Estimated by a model fitted to DFT

crystal  method  remark  work per unit area to separate the interface into two free surfaces [J/m2]
TiO2(110) [P42/mnm] covered by orthorhombic CrB(021)  ML-r2SCAN+rVV10  this method failed a lab check: work of separation  2.57
Pm-3m TiIr3(110) on F-43m GaSb(110)  ML-r2SCAN+rVV10  this method failed a lab check: work of separation  2.99
cubic K2Se(110) covered by rhombohedral LaCuO3(10-14)  ML-r2SCAN+rVV10  this method failed a lab check: work of separation  1.01
hexagonal Nb5N6(10-10) covered by hexagonal V2AlC(0001)  ML-r2SCAN+rVV10  -  4.35